* ScNi<sub>2</sub>PdW<sub>2</sub> [F-43m], (100) facet: ML-RPBE RPBE adsorption energy of H -0.64 eV
* NiGa2O4 [Imma], (110) surface: ML-RPBE RPBE adsorption energy of H -0.50 eV
* MgTiRuIr [F-43m], (110) surface: ML-RPBE CH<sub>3</sub> adsorption energy (RPBE) 0.24 eV
* ScHfCoIr [F-43m], (110) surface: ML-r2SCAN meta-GGA DFT-r2SCAN CH<sub>3</sub> adsorption energy -0.12 eV
* ZnGaNi<sub>20</sub>Ir<sub>2</sub> [Pmm2], (001) facet: ML-RPBE RPBE adsorption energy of H -0.44 eV
* YZr<sub>4</sub>TaN<sub>7</sub> [Cmmm], (201) facet: an ML model of the study of adsorption in HSE06 (starting from r2SCAN+rVV10's structures) O adsorption energy (HSE06) -0.80 eV
* Pr<sub>2</sub>VO<sub>4</sub>(AsO<sub>4</sub>) [I-4m2], (100) facet: an ML model of the study of adsorption in HSE06 (starting from r2SCAN's structures) adsorption energy E<sub>ads</sub> of OH calculated with the HSE06 hybrid functional 2.35 eV
* ordered Sn<sub>0.5</sub>Ge<sub>0.25</sub>Si<sub>0.25</sub> [P2/m], (10-1) facet: an ML model of the study of adsorption in HSE06 (starting from r2SCAN+rVV10's structures) S adsorption energy (HSE06) -0.58 eV
* Ca<sub>4</sub>ScTa<sub>3</sub>N<sub>8</sub> [R-3m], (01-15) facet: ML-r2SCAN meta-GGA r²SCAN adsorption energy of H -0.50 eV
* MgIrAl [Amm2], (110) facet: ML-RPBE RPBE adsorption energy of S -1.83 eV
* Ge<sub>2</sub>Sr<sub>4</sub>C<sub>9</sub> [C2/m], (001) facet: ML-RPBE RPBE adsorption energy of Cl -1.34 eV
* AgBiSe<sub>2</sub> [Fd-3m], (100) facet: an ML model of the study of adsorption in HSE06 (starting from r2SCAN+rVV10's structures) S adsorption energy (HSE06) 0.76 eV